Machine-learned estimates follow: all values approximate what the named method would give, and none is a calculation or measurement. Some random noise has been added.

For a single S atom replacing Si in the first coordination shell of a single Ti atom replacing Si in silicon (remark: all defects neutral), we find the estimated HSE06 pairwise binding energy to be 2.0 eV.
Note on a complex of one Cu atom in an interstitial position and Cd on a host lattice site at nearest-neighbour separation in silicon: binding energy (cost of moving the two defects far apart, all species neutral) with estimated HSE06 is 1.3 eV.
We report the estimated HSE06 defect-pair binding energy for the N interstitial and In on a host lattice site in adjacent positions in the Ge lattice (remark: all defects neutral) as 0.7 eV.
When an interstitial Na atom directly beside the Si monovacancy in SiGe (F-43m) is treated with estimated HSE06, the pair binding strength (energy by which the neutral pair lies below its separate neutral constituents) is 2.2 eV.
If estimated HSE06 is used for the first-neighbour pair formed by one Cr atom in an interstitial position and Cd occupying one Si site in SiGe (F-43m), the resulting neutral-pair binding energy is 1.6 eV.
The estimated HSE06 number for the interstitial trapping energy of the Cr_i defect added to a dopant-vacancy complex of composition BV in germanium (remark: all defects neutral) is 4.4 eV.
The predicted neutral-pair binding energy (positive when the pair is more stable than its separate neutral parts) for Au at an interstitial site paired with substitutional Ba at nearest-neighbour distance in Si, using estimated HSE06, is 2.47 eV.
If you need the cluster binding energy (isolated neutral vacancy and dopants minus the neutral cluster) for the vacancy-dopant cluster Be2Te2V in silicon, estimated HSE06 gives about 9.1 eV.
Estimated HSE06 predicts the pair binding energy for SiGe, ordered as zinc blende (the real alloy is random) with interstitial C sitting right next to interstitial F (remark: all defects neutral) to be about 0.9 eV.
Within estimated HSE06, the binding energy (cost of moving the two defects far apart, all species neutral) for Nb occupying one Si site and a single vanadium atom replacing Ge side by side in SiGe (F-43m) comes to 1.1 eV.
